Surrogate-model predictions

I4/mmm In(110) on I4/mcm Co2B(101) by ML-estimated r2SCAN+rVV10 → ideal work of separation (W_sep) 2.56 J/m2
R-3m RbSmO2(0001) on Pmn21 Cu2ZnSiS4(010) by ML-estimated r2SCAN+rVV10 → ideal work of separation (W_sep) 0.28 J/m2
Cu3Au-type VIr3 (110) grown on hexagonal La (0001) by ML-estimated r2SCAN+rVV10 → ideal work of separation (W_sep) 4.44 J/m2
tetragonal TaO2 (101) grown on hexagonal LaGa2 (10-12) by ML-estimated r2SCAN+rVV10 → ideal work of separation (W_sep) 1.48 J/m2
cubic TmMg (110) grown on α-Al (110) by ML-estimated r2SCAN+rVV10 → ideal work of separation (W_sep) 2.25 J/m2
bct In (110) grown on hexagonal Mg (0001) by ML-estimated r2SCAN+rVV10 → ideal work of separation (W_sep) 1.11 J/m2
NaCl-type PaAs (100) grown on cubic SrHg (111) by ML-estimated r2SCAN+rVV10 → ideal work of separation (W_sep) 1.15 J/m2
body-centered cubic V (100) grown on tetragonal NbP (001) by ML-estimated r2SCAN+rVV10 → ideal work of separation (W_sep) 4.58 J/m2
Mn5Si3-type Y5Si3 (10-10) grown on face-centered cubic Au (100) by ML-estimated r2SCAN+rVV10 → ideal work of separation (W_sep) 3.33 J/m2
fluorite-type PtIn2 (110) grown on B32 LiGa (110) by ML-estimated r2SCAN+rVV10 → ideal work of separation (W_sep) 2.01 J/m2
P-3m1 Ti2O(0001) on Fddd Ag2SO4(001) by ML-estimated r2SCAN+rVV10 (remark: this method failed a lab check: work of separation) → ideal work of separation (W_sep) 3.18 J/m2
fcc Cu (111) grown on rhombohedral MgPdF6 (0001) by ML-estimated r2SCAN+rVV10 (remark: this method failed a lab check: work of separation) → ideal work of separation (W_sep) 2.47 J/m2
cubic YZn (100) grown on hexagonal Re (10-11) by ML-estimated r2SCAN+rVV10 → ideal work of separation (W_sep) 3.96 J/m2
C49 ZrSi2 (001) grown on rhombohedral Ba2NF (0001) by ML-estimated r2SCAN+rVV10 (remark: this method failed a lab check: work of separation) → ideal work of separation (W_sep) 0.94 J/m2
cubic HfW2 (100) grown on cubic YPd3 (100) by ML-estimated r2SCAN+rVV10 → ideal work of separation (W_sep) 4.7 J/m2
cubic Rb2TeCl6 (110) grown on cubic Tl2PtCl6 (110) by ML-estimated r2SCAN+rVV10 → ideal work of separation (W_sep) 0.35 J/m2
Fd-3m TiW(111) [bcc (111)] on P63/mmc Co(10-10) by ML-estimated r2SCAN+rVV10 → ideal work of separation (W_sep) 4.81 J/m2
Pnma SrHfO3(010) on Pm-3m SrTiO3(110) by ML-estimated r2SCAN+rVV10 → ideal work of separation (W_sep) 1.61 J/m2
I-4 Cu2ZnSnS4(100) on Fm-3m MgSe(100) by ML-estimated r2SCAN+rVV10 → ideal work of separation (W_sep) 0.36 J/m2
cubic Rb2S (111) grown on rhombohedral ZnPdF6 (01-12) by ML-estimated r2SCAN+rVV10 → ideal work of separation (W_sep) 1.23 J/m2
orthorhombic Zr2Se (010) grown on orthorhombic GeS (100) by ML-estimated r2SCAN+rVV10 (remark: this method failed a lab check: work of separation) → ideal work of separation (W_sep) 2.09 J/m2
P213 CoSi(100) on P6/mmm YB2(11-20) by ML-estimated r2SCAN+rVV10 → ideal work of separation (W_sep) 2.66 J/m2
Fm-3m Ir(111) on P21/c MoO2(10-1) by ML-estimated r2SCAN+rVV10 → ideal work of separation (W_sep) 2.49 J/m2
fcc Cu (100) grown on hexagonal ZrNi3 (0001) by ML-estimated r2SCAN+rVV10 → ideal work of separation (W_sep) 3.66 J/m2
cubic NbO (110) grown on post-perovskite CaPtO3 (110) by ML-estimated r2SCAN+rVV10 (remark: this method failed a lab check: work of separation) → ideal work of separation (W_sep) 3.95 J/m2
rhombohedral Ti2O3 (01-12) grown on L12 NbRh3 (110) by ML-estimated r2SCAN+rVV10 → ideal work of separation (W_sep) 2.66 J/m2
P4/nmm HfSiS(001) on I-42d CuInSe2(110) by ML-estimated r2SCAN+rVV10 (remark: this method failed a lab check: work of separation) → ideal work of separation (W_sep) 0.28 J/m2
tetragonal YB4 (110) grown on tetragonal NbP (101) by ML-estimated r2SCAN+rVV10 → ideal work of separation (W_sep) 2.81 J/m2
P42/mnm IrO2(100) on Pm-3m BaMoO3(110) by ML-estimated r2SCAN+rVV10 → ideal work of separation (W_sep) 2.63 J/m2
Cmcm InI(010) on R-3m CaCN2(01-12) by ML-estimated r2SCAN+rVV10 → ideal work of separation (W_sep) 0.33 J/m2
monoclinic TaSe3 (10-1) grown on trigonal SrZn2As2 (0001) by ML-estimated r2SCAN+rVV10 (remark: this method failed a lab check: work of separation) → ideal work of separation (W_sep) 0.33 J/m2
Pmmn Cu3Al(100) on R-3m RbSmSe2(10-14) by ML-estimated r2SCAN+rVV10 (remark: this method failed a lab check: work of separation) → ideal work of separation (W_sep) 0.78 J/m2